# Output of a DFT surrogate for possibly hypothetical materials (not first-principles results)

We ran ML-r2SCAN on Al₃TiCs₃N₂O₁₃ (P4bm, No. 100) and found that its bulk modulus B is 42 GPa.
When Mg2Ga6Hg2Te9 (Pm) is calculated with ML-r2SCAN, without spin-orbit coupling, over all directions, the electron band mass is 0.20 m_0.
When the (202̄1) Co₂La₂Br surface (P6₃/mmc, No. 194) is calculated with ML-r2SCAN, the WF is 2.9 eV.
When CsNpSbO6 (Imma) is calculated with ML-r2SCAN, the static dielectric constant is 16.
When TlBaYSi3O9 (P-1) is calculated with ML-r2SCAN, the electron band mass is 1.1 m_0.
We ran ML-r2SCAN+rVV10 with HSE06 band edges on Au(111)/LaAlO₃(101̄4) and found that its φBn is 2.1 eV.
When MoNb₁₇Ti₆O₃₆ (Pm, No. 6) (temp. 300 K) is calculated with ML-r2SCAN, the kL (no isotope scattering) is 10 W/(m K).
When GaIn₃Fe₂O₉ (Cmcm, No. 63) is calculated with ML-HSE06, on the structure from r2SCAN+U, the optical dielectric constant is 4.5.
When the ML WSe₂/RhTe₂ interface is calculated with ML-r2SCAN+rVV10 with HSE06 band edges (remark: this method failed a lab check), the φBn is 1.3 eV.
When GePtCS₆ (P2₁2₁2, No. 18) is calculated with ML-r2SCAN+rVV10, the hole effective mass mh* is 2.3 m_0.
We ran an ML model of the study of a defect (r2SCAN, against HSE06's band edges) on silicon-site carbon in AgSiSeS (I2₁2₁2₁, No. 24) (remark: further charges may be stable) and found that its defect formation energy for a midgap Fermi level, minimized over the allowed atomic chemical potentials is 2.5 eV.
When selenium-site niobium in Sr₆SeS₅ (C2/m, No. 12) is calculated with ML-HSE06 (remark: further charges may be stable), the acceptor ionization energy (0/1−) is 2.8 eV.